Task: estimate the ML-r²SCAN result for AgRhZn2 (I4/mmm).
Answer: Poisson ratio 0.34

Task: estimate the ML-HSE06 + spin-orbit coupling result for the interface of In0.25Ga0.75N with Al0.8125Ga0.1875N, pseudomorphic on AlN(0001).
Answer: estimated second layer's gap 5.2 eV